Learned estimates of DFT results (not calculations)

At the ML-r2SCAN level, Tl-doped Ta at 500 K shows a free energy of segregation to grain boundaries of -0.54 eV.
According to ML-HSE06, Be6N2Se3 (space group R-3c) has an electronic permittivity of 5.59.
At the ML-r2SCAN+U level, La2TcFeO6 (space group P-1) (remark: without LO-TO splitting) shows a highest zone-center phonon frequency of 677 cm-1.
At the ML-HSE06 level, a-(B2O3)0.525(SiO2)0.23(Y2O3)0.115(TiO2)0.131 (remark: a learned potential made the glass) shows a predicted gap with tail states of 4.66 eV.
According to ML-r2SCAN, Sc2Ru3Ga (space group R-3m) has a phonon-limited resistivity at 300 K of 41.0 μΩ cm.
At the ML-r2SCAN+rVV10 with HSE06 band edges level, the PbS(111) (Fm-3m)/RbLaSe2(10-14) (R-3m) interface, lattice match 2 shows a valence offset (film less substrate) of 1.11 eV.
According to ML-r2SCAN+rVV10 with HSE06 band edges, the point defect N_S in ordered Ba0.5Ca0.5S (space group I4_1/amd) (remark: further charges may be stable) has a transition level above valence band (0/-1) of 1.78 eV.
At the ML-r2SCAN+rVV10 level, amorphous Si74Ge11Se15 (remark: a learned potential made the glass) shows a density of 3.51 g/cm³.